Compound, Symmetry, Case, Functional, Remark, Result
Mg2(BO3)F, "Pnma, No. 62", Br atom occupying an O lattice site, ML-HSE06, further charges may be stable, acceptor ionization energy (0/-) 5.2 eV
HfTiAl18Co20, "P-31m, No. 162", -, ML-r²SCAN, -, shear modulus μ 122 GPa
ZrAl3 contact on ZnO(10-10), -, -, ML-r²SCAN with HSE06 band edges, this method failed a lab check, n-type SBH -0.3 eV
HfPdAu6, C2/m, -, ML-HSE06, -, predicted bandgap 0.0 eV
"In0.8125Ga0.1875As0.625P0.375/InAlAs (62.5% In) heterojunction, pseudomorphic on In0.6875Ga0.3125As(001)", -, -, ML-HSE06 with spin–orbit coupling, this method failed a lab check, E_c(In0.625Al0.375As) - E_c(In0.8125Ga0.1875As0.625P0.375) 0.3 eV
Br-doped Ag at 850 K, -, -, ML-r²SCAN, -, intergranular segregation free energy -0.5 eV
BiRh2S3, "P21, No. 4", (001) surface, ML-r²SCAN, -, ΔE_ads(CH3) at the r²SCAN level 0.5 eV
Gd2Cu2Cd, P4/mbm, -, ML-r²SCAN, -, unscreened plasma frequency 3.7 eV
TaTi3Cu2C2, "R-3m, No. 166", -, ML-r²SCAN, -, K_0 175 GPa
calcium selenogallate, "Fddd, No. 70", (013) surface, ML-r²SCAN+rVV10, -, surface energy 0.5 J m-2
Cr in Cu at 650 K, -, -, ML-r²SCAN, -, intergranular segregation free energy -0.3 eV
ZrMoTeSeS2, P-3m1, (01-11) surface, ML-r²SCAN, -, ΔE_ads(CH3) at the r²SCAN level 0.4 eV